Surrogate-model predictions

Q: What does estimated HSE06 give for S on O's site next to interstitial Be in monoclinic HfO2 in P21/c?
A: The E_b (S_O (q = +4) + Be_i (q = +2) → (S_O–Be_i) (q = +6), energy cost of separating the pair) is -1.35 eV.